Estimates from a network trained on simulations for known or invented materials (not simulated directly).

When an amorphous SiO2/HfO2 stack with an oxide layer whose cations are 75% tungsten and 25% tantalum is calculated with ML-r2SCAN (remark: a learned potential made the glass; this method failed a lab check; the HfO2 is largely crystalline), the change in threshold voltage is -0.216 V. When 1L BiOI contacted by PtTe is calculated with ML-r2SCAN+rVV10 with HSE06 band edges (remark: this method failed a lab check), the Ec − EF at the interface is -0.03 eV. When a-Si27.9Mg16.4O22.8N32.9 is calculated with ML-r2SCAN with HSE06's shift (remark: a learned potential made the glass; this method failed a lab check), the predicted optical band gap (Tauc) is 4.79 eV. When a Co(0001) coating on RuO2(101) (rutile structure) is calculated with ML-r2SCAN+rVV10 (remark: this method failed a lab check), the work of separation (WoS) is 2.82 J m-2. When monolayer PdSe2 on Sn(100) is calculated with ML-r2SCAN+rVV10 with HSE06 band edges (remark: this method failed a lab check), the Ec − EF at the interface is 0.69 eV. We ran ML-r2SCAN on rhombohedral Ni4Al3Si2 in R-3m, #166 and found that its bulk modulus B is 170 GPa. When N replacing O in spinel ZnRh2O4 (growth conditions giving the lowest defect formation energy) is calculated with ML-r2SCAN with HSE06 band edges (remark: further charges may be stable), the formation energy ΔEf with the Fermi level at the center of the bandgap is 2.14 eV. When PaSc3Pd12 in Im-3m is calculated with ML-r2SCAN, the predicted electronic band gap is 0.00 eV. When the (11-20) facet of hexagonal YAuAg4 in P-6, #174 is calculated with ML-r2SCAN, the surface energy γ is 1.05 J m-2. When tetragonal TiTaCrRu in P4mm, #99 is calculated with ML-r2SCAN, the plasma frequency ωp is 4.73 eV. We ran ML-r2SCAN+rVV10 with HSE06 band edges on Sm on Mo's site in MoS2 in R3m (in the growth that favours it most) (remark: further charges may be stable) and found that its formation energy ΔEf with the Fermi level at the center of the bandgap is 4.21 eV. When Sb in dilute solid solution in body-centered cubic Nb is calculated with ML-r2SCAN, the enthalpy of solution from the pure element is -1.06 eV.